ML-r2SCAN gives Ba₅Ta₂Nb₂TeO₁₈ (P4₁) a shear modulus of 72 GPa.
ML-r2SCAN gives Sr4Cu5Ag (Amm2) a shear modulus of 18.2 GPa.